# Values estimated by a neural network for real and hypothetical materials (not calculations)

crystal  space group  system  theory  remark  transition level ε(1+/0) measured from the VBM [eV]
K2TiSb2S6  #147  point defect Ba_{K}  ML-DD-RSH-CAM  further charges may be stable  1.53